ML estimates for known or invented materials.

formula & functional & remark & average bond length [angstrom] \\
\hline
amorphous Si–La–Zn–O (26.5 at.% Si, 6 at.% La, 2.8 at.% Zn and 64.7 at.% O) & ML-r2SCAN+rVV10 & a learned potential made the glass & 1.87 \\
amorphous Zn–Ga–Ge–O (15 at.% Zn, 13 at.% Ga, 12.6 at.% Ge and 59.5 at.% O) & ML-r2SCAN+rVV10 & a learned potential made the glass & 1.89 \\
amorphous Ge31Sb7Te62 & ML-r2SCAN+rVV10 & a learned potential made the glass & 2.74 \\
amorphous Te35Pb29Nb27Si9 oxide & ML-r2SCAN+rVV10 & a learned potential made the glass & 2.13 \\
amorphous Zn–Sn–Ge–O (18.1 at.% Zn, 17.3 at.% Sn, 3.9 at.% Ge and 60.6 at.% O) & ML-r2SCAN+rVV10 & a learned potential made the glass & 2.02 \\
amorphous Ga–Sn–Zn–Si–O (15.4 at.% Ga, 12.4 at.% Sn, 4.9 at.% Zn, 4.9 at.% Si and 62.5 at.% O) & ML-r2SCAN+rVV10 & a learned potential made the glass & 1.94 \\
FeCoAlB glass (atomic ratio Fe:Co:Al:B = 53:19:3:25) & ML-r2SCAN meta-GGA & a learned potential made the glass & 2.43 \\
amorphous Si–B–O–N (25.7 at.% Si, 13.3 at.% B, 40.3 at.% O and 20.7 at.% N) & ML-r2SCAN+rVV10 & a learned potential made the glass & 1.59 \\
amorphous Hf–Si–O–N (18 at.% Hf, 15.9 at.% Si, 62.8 at.% O and 3.3 at.% N) & ML-r2SCAN+rVV10 & a learned potential made the glass & 1.93 \\
amorphous Sn–Ge–Zn–O (28.6 at.% Sn, 3.4 at.% Ge, 2 at.% Zn and 66 at.% O) & ML-r2SCAN+rVV10 & a learned potential made the glass & 2.04 \\
amorphous SiB0.122C0.327N0.592 (density 2.024 g/cm³) & ML-r2SCAN+rVV10 & a learned potential made the glass & 1.89 \\
FeHfB glass (atomic ratio Fe:Hf:B = 62:23:15) & ML-r2SCAN meta-GGA & a learned potential made the glass & 2.63 \\
amorphous Al–Mg–Si–P–O (15.9 at.% Al, 8.7 at.% Mg, 7.6 at.% Si, 5.7 at.% P and 62 at.% O) & ML-r2SCAN+rVV10 & a learned potential made the glass & 1.79 \\
amorphous Zn–Ge–W–O (29.3 at.% Zn, 8.8 at.% Ge, 3.8 at.% W and 58.2 at.% O) & ML-r2SCAN+rVV10 & a learned potential made the glass & 1.93 \\
amorphous CrOH (atomic ratio Cr:O:H = 83:7:10, density 2.380 g/cm³) & ML-r2SCAN+rVV10 & a learned potential made the glass & 2.28 \\
amorphous TaSe (atomic ratio Ta:Se = 15:85) & ML-r2SCAN+rVV10 & a learned potential made the glass & 2.42 \\
amorphous Si–Al–Y–O–N (21.6 at.% Si, 14.1 at.% Al, 5.8 at.% Y, 29.2 at.% O and 29.2 at.% N) & ML-r2SCAN+rVV10 & a learned potential made the glass & 1.88 \\
amorphous Si–B–O–N (24.5 at.% Si, 12.6 at.% B, 52.8 at.% O and 10.1 at.% N) & ML-r2SCAN+rVV10 & a learned potential made the glass & 1.57 \\
amorphous Ti–Nb–Ba–O (18.8 at.% Ti, 11.5 at.% Nb, 1.6 at.% Ba and 68.1 at.% O) & ML-r2SCAN+rVV10 & a learned potential made the glass & 2.02 \\
amorphous Zr–La–Y–O–N (18.5 at.% Zr, 14.7 at.% La, 5.4 at.% Y, 49.7 at.% O and 11.7 at.% N) & ML-r2SCAN+rVV10 & a learned potential made the glass & 2.30 \\
amorphous La–Zr–Te–O (15.8 at.% La, 13.3 at.% Zr, 6.8 at.% Te and 64 at.% O) & ML-r2SCAN+rVV10 & a learned potential made the glass & 2.30 \\
amorphous Y–Sr–Nb–O (27.5 at.% Y, 10.7 at.% Sr, 2.9 at.% Nb and 59 at.% O) & ML-r2SCAN+rVV10 & a learned potential made the glass & 2.34 \\
amorphous Nb62Ca30Si8 oxide & ML-r2SCAN+rVV10 & a learned potential made the glass & 2.09 \\
amorphous Si73K17Zr10 oxynitride with 35% N & ML-r2SCAN+rVV10 & a learned potential made the glass & 2.05 \\
amorphous ZrPTeSe (atomic ratio Zr:P:Te:Se = 18:14:15:53) & ML-r2SCAN+rVV10 & a learned potential made the glass & 2.51 \\
amorphous W–Si–O (24.1 at.% W, 1.3 at.% Si and 74.7 at.% O) & ML-r2SCAN+rVV10 & a learned potential made the glass & 1.84 \\
amorphous WMgAs (atomic ratio W:Mg:As = 45:5:50) & ML-r2SCAN+rVV10 & a learned potential made the glass & 2.68 \\
amorphous Zr–Hf–Y–Ti–O (18 at.% Zr, 8.3 at.% Hf, 7.3 at.% Y, 1 at.% Ti and 65.5 at.% O) & ML-r2SCAN+rVV10 & a learned potential made the glass & 2.16 \\
amorphous P–Al–O (21.9 at.% P, 9.4 at.% Al and 68.8 at.% O) & ML-r2SCAN+rVV10 & a learned potential made the glass & 1.63 \\
amorphous Si$_{37}$Sb$_{15}$Te$_{48}$ (at.%) & ML-r2SCAN+rVV10 & a learned potential made the glass & 2.58 \\
amorphous GeAsTeSe (atomic ratio Ge:As:Te:Se = 21:19:40:20) & ML-r2SCAN+rVV10 & a learned potential made the glass & 2.56 \\
amorphous GeSbTe (atomic ratio Ge:Sb:Te = 28:21:51) & ML-r2SCAN+rVV10 & a learned potential made the glass & 2.79 \\